Estimates, from a fitted model

Columns: ML-estimated static dielectric constant; ML-estimated point of fusion [kelvin]; ML-estimated formation enthalpy [eV atom⁻¹]
Nd10S14O: 19.8, 1900, -2.49
barium tantalum copper oxide Ba3Ta2CuO9: 26.9, 2200, -3.04
Pnma NdNb2O4: 15.6, 2200, -2.97
CsTaO3 (cesium tantalate): 127, 1700, -2.87
LaBiO4: 16.6, 1700, -2.20
Ba3SrNb4Bi6O23: 93, 1500, -2.38
Sc2Ti3Co3Te3Se9: 33.4, 1300, -1.04
intermetallic KSn3: 21.3, 680, -0.25
Tl3As7S12: 21.3, 640, -0.25
AgTa0.18Sb0.82S3: 27.1, 850, -0.29
Li5SbCl2O12: 7.8, 750, -1.21
beryllium zinc arsenide Be0.95Zn0.05As2: 12.2, 1300, -0.24
Sr4PrB3O10: 11.1, 1800, -3.22
hexagonal Li3YSi2O7 (No. 194): 8.3, 1600, -3.10
CuSi2O5: 5.5, 1500, -2.56
Sm4Eu3BWO15: 18.3, 2100, -3.44
orthorhombic dysprosium vanadium ruthenium oxide DyVRuO6 (No. 62): 14.7, 1700, -2.48
RbZn2H3S2O10: 6.9, 830, -1.65
praseodymium magnesium tin oxide Pr2MgSnO6: 18.5, 2200, -3.13
Ba2Nb0.75Ta0.25InLa0.036O6.05: 30.3, 2200, -2.97
BaHf0.2Ti0.8TeO6: 16.1, 1700, -2.52
potassium tantalum niobium oxide KTa0.42Nb0.58O3: 564, 1900, -2.86
lithium titanium aluminum oxide Li2Ti5Al10O26: 13.3, 1800, -3.31
neodymium manganese nickel oxide Nd2MnNiO6: 18.5, 1900, -2.81
CoH8Br3O13: 5.9, 490, -0.53
orthorhombic dysprosium iron nitride DyFeN3 (No. 62): 22.8, 1600, -0.75
strontium copper oxide Sr3CuO4: 12.4, 2000, -2.49
K2Ag9As3CO15: 9.7, 980, -1.01
gadolinium zinc iron oxide GdZnFeO4: 17.6, 1800, -2.52
cobalt manganese oxide CoMnO2: 14.8, 1900, -1.67
orthorhombic CaB2Ge2O8 (No. 62): 7.8, 1500, -2.53
scandium tantalum manganese sulfide ScTaMn2S6: 23.3, 1600, -1.37